| crystal | space group | theory | remark | result |
|---|---|---|---|---|
| YScO3/Sr0.5Ca0.5Hf0.25Sn0.75O3 heterostructure grown on GdScO3(001) | - | an ML model of a dielectric-dependent hybrid + spin-orbit coupling | this method failed a lab check | hole barrier from the first layer into the second 0.9 eV |
| KMn4(BO3)3 | P2/c | ML-r2SCAN meta-GGA | - | hole mass 8 m_e |
| K6Na3Ga3Sb2As4 | Ibam | ML-r2SCAN+rVV10 | - | estimated band gap 1.1 eV |
| amorphous HfLaON (34.1 at.% Hf, 4.2 at.% La, 35.8 at.% O and 25.9 at.% N) | - | ML-r2SCAN with HSE06's shift | a learned potential made the glass; this method failed a lab check | estimated Tauc gap 3.4 eV |